Q: What does ML-r2SCAN with HSE06 band edges give for an O vacancy defect in RaSm2PtO5 [P4/mbm] (Δμ at the growth limit of lowest defect ΔHf) (remark: further charges may be stable)?
A: The formation energy with Fermi level in mid gap is 2.33 eV.

Task: estimate the ML-r2SCAN+rVV10 with HSE06 band edges result for a film of orthorhombic Ge2ON2(110) on cubic GaP(100).
Answer: valence offset (film less substrate) -1.95 eV

Q: What does ML-r2SCAN give for a neutral Ca vacancy defect in Ca2Au3Ga2 [Cmcm] (Ca-rich)?
A: The defect formation energy is 2.65 eV.

Q: What does ML-r2SCAN give for the (10-12) surface of CrO3 [P6_3cm]?
A: The ionization potential is 8.48 eV.

Q: What does ML-HSE06+SOC give for the interface of In0.3125Ga0.6875As with Ge on a (110) GaAs substrate (remark: this method failed a lab check)?
A: The hole barrier from the first layer into the second is -0.40 eV.

Task: estimate the ML model of the study of a defect (r2SCAN+rVV10, against HSE06's band edges) result for interstitial Br in Hg2CdTe2Se [Cmc21] (remark: further charges may be stable).
Answer: defect's formation energy in mid-gap, under the growth that favours it 1.32 eV

Task: estimate the ML-r2SCAN+U result for Nb3V15As2O50 [P2_1/c].
Answer: predicted band gap 2.00 eV

Task: estimate the ML model of the study of a defect (r2SCAN, against HSE06's band edges) result for a H interstitial defect in Li5AgSb2 [P-4m2] (remark: further charges may be stable).
Answer: defect's formation energy in mid-gap, under the growth that favours it 1.36 eV